Surrogate-model predictions

At the ML-r2SCAN+rVV10 level, ErAs(100) on Tc(10-10) shows a separation work of 2.69 J m-2.

According to ML-r2SCAN+rVV10, YPd3(110) on Rb2SnCl6(110) (remark: this method failed a lab check: work of separation) has a separation work of 1.54 J m-2.

At the ML-r2SCAN+rVV10 level, VB(010) on Ca2Si(100) (remark: this method failed a lab check: work of separation) shows a separation work of 2.36 J m-2.

At the ML-r2SCAN+rVV10 level, P63mc CuI(10-10) on I41/amd LuVO4(100) shows a separation work of 0.24 J m-2.

According to ML-r2SCAN+rVV10, Sn(110) on Ta(111) has a separation work of 3.42 J m-2.

At the ML-r2SCAN+rVV10 level, Co2MnAl(100) on ScS(100) shows a separation work of 2.2 J m-2.

At the ML-r2SCAN+rVV10 level, Ni3Si(111) on BaNb4O6(001) shows a separation work of 1.63 J m-2.

At the ML-r2SCAN+rVV10 level, IrO2(110) on TmOI(001) (remark: this method failed a lab check: work of separation) shows a separation work of 0.44 J m-2.

At the ML-r2SCAN+rVV10 level, P-6m2 WN(10-10) on P63/mcm Y5Si3(10-10) shows a separation work of 2.83 J m-2.

At the ML-r2SCAN+rVV10 level, Ir(001) on B-ended ZrB2(0001) (aluminium diboride structure) (remark: this method has passed no lab check, and failed one on pairs that react) shows an ideal work of separation (W_sep) of 5.49 J m-2.

At the ML-r2SCAN+rVV10 level, ZnSe(110) on cubic PbTiO3(100) shows a separation work of 0.66 J m-2.

According to ML-r2SCAN+rVV10, Ba2SnO4(001) on Ba2BiSbO6(01-12) has a separation work of 0.84 J m-2.